Task: estimate the ML-r²SCAN+U result for orthorhombic CoFe₂NaF₉ in Cmcm.
Answer: modulus of elasticity in shear 35.3 GPa

Q: What does ML-r²SCAN with HSE06 band edges give for fluorine substituting for oxygen in trigonal barium metaantimonate (BaSb₂O₆) in P3̄1m (remark: further charges may be stable)?
A: The acceptor ionization energy (0/1-) is 4.11 eV.

Q: What does ML-r²SCAN+rVV10 with HSE06 band edges give for a cubic SiGe(110)/rhombohedral RbNdS₂(101̄4) heterostructure, coincidence cell 2 (remark: 4f levels left out)?
A: The valence band offset of SiGe with respect to RbNdS₂ is 1.82 eV.

Q: What does ML-r²SCAN+rVV10 with HSE06 band edges give for a tetragonal Dy₂O₂Te(101)/orthorhombic CaSO₄(100) heterostructure (remark: 4f levels left out)?
A: The valence band offset of Dy₂O₂Te with respect to CaSO₄ is 4.73 eV.

Q: What does ML-DFT (r2SCAN) give for a dilute Si solute in Rh in Fm-3m?
A: The solution enthalpy referenced to the pure solute element is -1.57 eV.

Task: estimate the ML-hybrid DFT (HSE06) result for monoclinic aluminium oxide hydroxide (AlO(OH)) in Cm.
Answer: high-frequency dielectric constant 2.65

Q: What does ML-DFT (r2SCAN) give for a dilute S dopant in gold (Au)?
A: The solution enthalpy referenced to the pure solute element is 1.44 eV.

Q: What does ML-r²SCAN+rVV10 give for amorphous Si₀.₈₇Al₀.₁₃O₀.₄N₁.₀₂ (remark: a learned potential made the glass)?
A: The elastic modulus is 211 GPa.

Task: estimate the ML-r²SCAN+rVV10 result for tetragonal BiSn₂InBa in I4/mmm.
Answer: Drude plasma frequency 5.15 eV

Task: estimate the ML-r²SCAN+U result for Bi2MgCoN6 in P21/c.
Answer: Drude plasma frequency 1.61 eV

Q: What does ML-r²SCAN+rVV10 give for a (103)-oriented tetragonal Ac₄SbS₃ surface in I4/mmm?
A: The vacuum work function is 2.37 eV.

Task: estimate the ML-DFT (r2SCAN) result for AcHO in R-3m (at 300 K).
Answer: κL (isotopically pure) 14.6 W/mK

Q: What does ML-DFT (r2SCAN) give for triclinic Al₂ZnGeSe₆ in P1 (temperature: 300)?
A: The average LTC at 300 K excluding isotope scattering, from r2SCAN Boltzmann transport calculations is 4.8 W/mK.

Q: What does ML-r²SCAN+rVV10 with HSE06 band edges give for zirconium substituting for yttrium in monoclinic ScYSe₃ in C2/m (in the growth limit that most favours this defect) (remark: further charges may be stable)?
A: The formation energy (EF = Eg/2) is -0.32 eV.

Task: estimate the ML-DFT-PBEsol result for Cr8Si3Te16C in P-31m.
Answer: compression modulus 42.7 GPa

Q: What does ML-r²SCAN+rVV10 give for a (010)-oriented triclinic C₂₆H₃₄Cl₂N₆O₄ surface in P1̄?
A: The IP is 5.38 eV.

Task: estimate the ML-r²SCAN+rVV10 result for rhombohedral Hf₃Li₂Te₇ in R3.
Answer: electron band mass 0.72 m0

Task: estimate the ML-hybrid DFT (HSE06) result for the (111) face of cubic strontium difluoride (SrF₂) in Pa3̄ (from the bulk band edges).
Answer: IP 9.50 eV

Q: What does ML-DFT (r2SCAN) give for orthorhombic Pd₅Ni₄Co₅GaAl in Pmm2?
A: The E_form is -0.15 eV per atom.

Q: What does ML-DFT (r2SCAN) give for amorphous Ta₂O₅-TiO₂-SrO-SiO₂ (molar ratio 46:26.3:17.5:10.2) (remark: a learned potential made the glass)?
A: The static relative permittivity εr is 18.0.

Task: estimate the ML-r²SCAN with HSE06 band edges result for V3Pd on α-Ga2O3(0001) (remark: this method failed a lab check).
Answer: barrier height ΦBn 0.30 eV

Task: estimate the ML-DFT (r2SCAN) result for the interface between LaIr₅ and BP(001).
Answer: γ_int 0.14 J/m^2

Task: estimate the ML-DFT (r2SCAN) result for tetragonal TlLa₅Te₄S₄ in I4̄.
Answer: mh 0.74 m0

Task: estimate the ML-r²SCAN with HSE06's shift result for amorphous CaO-P₂O₅-B₂O₃ (molar ratio 51.9:26.7:21.5) (remark: a learned potential made the glass; this method failed a lab check).
Answer: estimated Tauc band gap 7.21 eV

Task: estimate the ML-r²SCAN+rVV10 result for amorphous TeO₂-Nb₂O₅ (molar ratio 77.3:22.7) (remark: a learned potential made the glass).
Answer: elastic modulus 55 GPa

Task: estimate the ML-DFT (r2SCAN) result for hexagonal Ni₃Cu₃Al₁₄Mn in P6̄m2.
Answer: compression modulus 118 GPa

Task: estimate the ML-r²SCAN+U, with HSE06's ε∞ result for Rb4Mg2TiBi2O10 in Cmce.
Answer: ε(0) 11.8

Q: What does ML-DFT (r2SCAN) give for orthorhombic Rh₄GeTe₃ in Cmc2₁?
A: The modulus of elasticity in shear is 46.2 GPa.

Q: What does ML-hybrid DFT (HSE06) give for carbon substituting for nitrogen in monoclinic NbMg₂N₃ in C2/c (remark: further charges may be stable)?
A: The acceptor ionization energy (0/1-) is 0.48 eV.

Q: What does ML-r²SCAN with HSE06 band edges give for a missing selenium atom in orthorhombic UGd₂Se₅ in Pnma (in the growth limit that most favours this defect) (remark: further charges may be stable)?
A: The formation energy (EF = Eg/2) is 0.85 eV.

Task: estimate the ML-DFT (r2SCAN) result for monoclinic C₂₂H₃₆N₂O₈S₂ in Cm.
Answer: electron band mass 9.2 m0

Q: What does ML-HSE06 on a learned potential's paths give for platinum vacancy migration in triclinic PtNiDyO₄ in P1̄ (ion charge: 3, path: the easiest)?
A: The Em is 1.72 eV.